# Values estimated by a neural network for known or invented materials (not calculations)

* InCo₄BaO₇ (P1): ML-r2SCAN+U maximum integrated spin magnetization within an atomic sphere 2.7 μB
* AgCuTiScLa₂ (Pmmm): ML-r2SCAN meta-GGA maximum integrated spin magnetization within an atomic sphere 0.9 μB